These calculated values have been blurred a little, so none is exact

With approximate HSE06, we obtain for interstitial N and the F-on-O substitution on neighbouring sites in m-HfO2 (remark: F_O–N_i can rearrange into a lower defect; N_i can rearrange into a lower defect) a neutral complex dissociation energy of 3.4 eV.
With approximate HSE06, we obtain for one Ca atom in place of a host Al atom and Ga occupying one Al site side by side in corundum (Al2O3) a binding energy (Fermi level at mid-gap) of 0.01 eV.
Calculations on interstitial Mg atoms in the +2 charge state in litharge-type SnO with approximate r2SCAN (remark: r2SCAN's barrier changed by +0.50 eV from the smaller supercell to the larger, so it may not be converged in the cell's size) yield a diffusion barrier (in all three dimensions) of 1.35 eV.
With approximate HSE06, we obtain for the nearest-neighbour pair of one Zr atom in place of a host Ga atom and the O_i defect in β-Ga2O3 a binding energy associated with Zr_Ga(+1) + O_i(+1) → Zr_Ga–O_i(+2) of -0.41 eV.
With approximate r2SCAN, we obtain for C_i in the +4 charge state in YF3 (orthorhombic) a diffusion barrier (along [0 1 0]) of 2.07 eV.
Calculations on a nearest-neighbor pair of F in place of one O atom and Al at a Zr site in HfZrO4 (space group Pc) (an ordered alloy) with approximate HSE06 yield an energy released by the reaction Al_Zr(-1) + F_O(0) → Al_Zr–F_O(-1) of 0.42 eV.
With approximate HSE06, we obtain for the nearest-neighbour pair of Li at a site normally held by Zn and the Ag-on-Zn substitution in wurtzite ZnO (remark: a level of Li_Zn(0) may be missing; Li_Zn probably holds its hole too weakly here) a binding energy, neutral complex from neutral partners of 1.1 eV.
With approximate HSE06, we obtain for a complex of an aluminum atom occupying a gallium site and a hydrogen atom at an interstitial site in wurtzite GaN a binding energy (positive if they attract) (between neutral defects) of -0.65 eV.
With approximate HSE06, we obtain for F on C's site in 4H-SiC a transition level above valence band (+3/+1) of 0.85 eV.
Calculations on a Se_Si substitution paired with the Si vacancy in c-Si with approximate HSE06 yield a binding energy (positive if they attract) (Se_Si(0) + v_Si(-1) → Se_Si–v_Si(-1)) of 2.75 eV.
With approximate HSE06, we obtain for B on N's site next to Si on B's site in hexagonal BN a binding energy of the +1 complex of 0.88 eV.
With approximate HSE06, we obtain for the F_O-Hf_Zr pair in monoclinic ZrO2 a binding energy with pair and constituents neutral of 0.08 eV.